Machine-learning estimates, not calculations

Cu_i-Ti_Ge in α-quartz GeO2 in P3121 was studied in ML-predicted HSE06 (remark: shallow levels aren't counted), where its transition level above valence band (+1/-1) equals 4.49 eV.

Pt_Si-As_Si in 4H-SiC in P63mc was studied in estimated HSE06 (remark: shallow levels aren't counted), where its transition level above valence band (-1/-2) equals 2.78 eV.

Within ML-estimated HSE06, Sr on Hf's site next to Zr on Hf's site in HfZrO4 in Pc (an ordered alloy) (remark: shallow levels aren't counted) is found to have a transition level above valence band (0/-2) of 1.21 eV.

Within ML-estimated HSE06, Ca_Ga-Be_Ga in zincblende GaAs in F-43m (remark: shallow levels aren't counted) is found to have a transition level above valence band (-1/-2) of 0.27 eV.

Within estimated HSE06, C on Ga's site next to S on O's site in beta-Ga2O3 in C2/m (remark: shallow levels aren't counted) is found to have a transition level above valence band (+5/+3) of 1.14 eV.

Within ML-HSE06, Ti_La-Te_O in hexagonal La2O3 in P-3m1 is found to have a binding energy (positive if they attract) (Te_O(0) + Ti_La(+1) → Te_O–Ti_La(+1)) of 1.25 eV.

A vacancy of O next to interstitial H in α-quartz SiO2 in P3221 was studied in ML-predicted HSE06 (remark: shallow levels aren't counted), where its transition level above valence band (+3/+1) equals 1.3 eV.

Within surrogate HSE06, interstitial Fe diffusion in monoclinic ZrO2 in P21/c (charge state +1) is found to have a migration barrier of 2.68 eV.

Within ML-r2SCAN, In-vacancy-assisted migration of In-site Mn in bixbyite In2O3 in Ia-3 (charge state -2) is found to have a migration barrier of 2.24 eV.

Cl_i-F_O in rutile (TiO2) was studied in ML-estimated HSE06, where its binding energy (positive if they attract) (F_O(0) + Cl_i(-1) → F_O–Cl_i(-1)) equals 0.21 eV.

Within ML-estimated HSE06, N_i-Lu_Ga in wurtzite GaN in P63mc is found to have a binding energy (positive if they attract) (Fermi level at mid-gap) of 0.08 eV.

Fe_i-Zn_Si in diamond cubic Si in Fd-3m was studied in estimated HSE06 (remark: shallow levels aren't counted), where its transition level above valence band (0/-1) equals 0.63 eV.